Compound, Symmetry, Functional, ε2^inter(0.75 eV)
tetragonal PtCu2, "I4/mcm, No. 140", ML-r2SCAN, 39
tetragonal ScCu4P2, "P42/mnm, No. 136", ML-r2SCAN, 24
trigonal Nb12Al9Co2Mo6, "P-3, No. 147", ML-r2SCAN, 58
rhombohedral InGaGe2Te, "R3m, No. 160", ML-r2SCAN+rVV10, 3.1
cubic Nb6RhPt, "Pm-3, No. 200", ML-r2SCAN, 86
YGa2Ru4In, R-3m, ML-r2SCAN, 49
orthorhombic CaGe3, "Cmcm, No. 63", ML-r2SCAN, 55
V15Ru, Pm-3m, ML-r2SCAN, 20
rhombohedral MgNi3Ca9, "R32, No. 155", ML-r2SCAN, 47
cubic TiRhAlPt, "F-43m, No. 216", ML-r2SCAN, 42
tetragonal CaIr4As3, "P4/mmm, No. 123", ML-r2SCAN, 23
cubic Sc2Ti3, "I-43m, No. 217", ML-r2SCAN+rVV10, 47
hexagonal Mn4BSiC2, "P-6m2, No. 187", ML-r2SCAN, 31
tetragonal In2SbTe5, "I4/mmm, No. 139", ML-r2SCAN+rVV10, 28
Y12Al4Sn8IrPt8Rh3, P1, ML-r2SCAN, 25
monoclinic Mn3AlFe3Ge, "P2/m, No. 10", ML-r2SCAN, 49
orthorhombic ErHf2Sc5Ru2, "Pnma, No. 62", ML-r2SCAN, 46
MgCu4In8, I4/mmm, ML-r2SCAN, 113
monoclinic PdPt2Ag6, "C2/m, No. 12", ML-r2SCAN, 33
tetragonal CaZn2Cu2, "I4/mmm, No. 139", ML-r2SCAN, 46
ZrMgSi, P-6m2, ML-r2SCAN, 36
tetragonal ZrMnPdPt9, "P4/mmm, No. 123", ML-r2SCAN, 60
Y3Cu2Au9, Immm, ML-r2SCAN, 60
monoclinic ZrTa5C2, "C2, No. 5", ML-r2SCAN, 43